Within ML-r2SCAN+rVV10, Bi₃TeS₂ (space group P3̄m1, #164) is found to have an energy of formation of -0.29 eV per atom. Y₃Pd₂Ag₃ (space group P6̄2m, #189) was studied in ML-r2SCAN+rVV10, where its energy of formation equals -0.57 eV per atom. Within ML-r2SCAN, Zr3CrRh2 (space group P4/mmm) is found to have an energy of formation of -0.50 eV per atom. Within ML-r2SCAN, TiNbO₃(SbO₄) (space group P2₁, #4) is found to have an energy of formation of -2.49 eV per atom.